Estimates from a network trained on simulations (not first-principles results).

1. OsCo/a-HfO₂ stack: ML-r2SCAN (remark: a learned potential made the glass; this method failed a lab check) effective metal work function 4.43 eV